formula; space group; system; theory; remark; result
cubic BaF2 (110)/monoclinic Y2GeO5 (10-1) heterojunction; -; -; ML-r²SCAN+rVV10 with HSE06 band edges; -; valence band discontinuity ΔE_v (positive if higher in the film) -2.22 eV
Zn2SnSe4; I-4; Al on Zn's site; ML-r²SCAN+rVV10 with HSE06 band edges; further charges may be stable; (0/1+) defect level above the top of the valence band 1.72 eV
SiGe3Se8; P-3m1; -; ML-r²SCAN+rVV10; -; mean linear CTE at room temperature 12.1 10⁻⁶/K
Y2CoSn; P21/m; (20-1) surface plane; ML-DFT-PBEsol; -; vacuum work function 3.29 eV
cubic CuAu3 (110) on cubic HoNiSb (110); -; -; ML-r²SCAN+rVV10; this method failed a lab check; work of separation per unit area 2.61 J/m2
Al4GeS4; Pa-3; -; ML-DFT-r2SCAN; -; optical dielectric constant 5.85
HgAlIO6; P-31c; (11-24) surface plane; ML-DFT-r2SCAN; -; valence band maximum below the vacuum level 7.33 eV
Cs3CdGa7Te3; P3m1; -; ML-DFT-r2SCAN; -; bulk resistivity at room temperature 92 micro-ohm cm